Estimates for ideal, clean interfaces

| Formula | Method | Remark | Work of interfacial separation [J/m2] |
|---|---|---|---|
| P6/mmm NbB2(0001) on P4/n SrBr2(100) | surrogate r2SCAN+rVV10 | this method failed a lab check: work of separation | 0.83 |
| R-3m TlBiS2(10-11) on F-43m ZnS(110) | surrogate r2SCAN+rVV10 | - | 0.36 |